Estimated by a model fitted to DFT

We ran estimated r2SCAN meta-GGA on Y hopping between interstitial positions in Ga1 N1 (+3 charge state) and found that its migration barrier is 1.51 eV.
We ran estimated HSE06 hybrid DFT on Ga on As's site next to Y on Ga's site in zinc-blende GaAs [F-43m] (remark: shallow levels aren't counted) and found that its (0/-) acceptor level above the valence band is 0.61 eV.
When a defect pair of Ca substituting for Hf and Ni in an interstitial position in baddeleyite-type HfO2 is calculated with surrogate HSE06 hybrid DFT, the complex binding energy ((Ca_Hf–Ni_i)^0 from Ca_Hf^2- + Ni_i^2+, energy released on pairing) is 1.49 eV.
We ran surrogate HSE06 hybrid DFT on Ba on Zr's site next to Nb on Zr's site in monoclinic ZrO2 [P21/c] and found that its complex binding energy ((Ba_Zr–Nb_Zr)^2+ from Ba_Zr^+ + Nb_Zr^+, energy released on pairing) is 0.16 eV.
We ran surrogate HSE06 hybrid DFT on a defect pair of Hf substituting for Si and a vacant O site in sinoite (Si2N2O) (remark: shallow levels aren't counted) and found that its (0/-) acceptor level above the valence band is 4.96 eV.
We ran ML-predicted HSE06 hybrid DFT on a defect pair of La substituting for Al and Na in an interstitial position in α-Al2O3 [R-3c, no. 167] and found that its complex binding energy (E_F at the CBM, energy released on pairing) is 0.79 eV.
When a defect pair of Al substituting for Ge and Co in an interstitial position in alpha-quartz GeO2 is calculated with ML-HSE06 hybrid DFT (remark: shallow levels aren't counted), the (2+/+) double donor level below the conduction band is 5.28 eV.
We ran estimated HSE06 hybrid DFT on a defect pair of Be substituting for Si and O substituting for C in zinc-blende SiC and found that its complex binding energy ((Be_Si–O_C)^0 from Be_Si^2- + O_C^2+, energy released on pairing) is 3.46 eV.
When interstitial Li next to interstitial O in alpha-quartz SiO2 [P3221] is calculated with ML-predicted HSE06 hybrid DFT (remark: shallow levels aren't counted), the (0/-) acceptor level below the conduction band is 4.6 eV.
We ran ML-HSE06 hybrid DFT on a defect pair of O substituting for N and P substituting for N in zinc-blende BN and found that its complex binding energy (neutral pair from neutral constituents, energy released on pairing) is 0.31 eV.
We ran estimated HSE06 hybrid DFT on a defect pair of As substituting for Te and P substituting for Te in Cd1 Te1 (remark: shallow levels aren't counted) and found that its (0/2-) transition level above the valence band is 0.57 eV.
When a defect pair of C substituting for As and Re substituting for Al in Al1 As1 is calculated with ML-estimated HSE06 hybrid DFT (remark: shallow levels aren't counted), the (+/0) donor level above the valence band is 0.91 eV.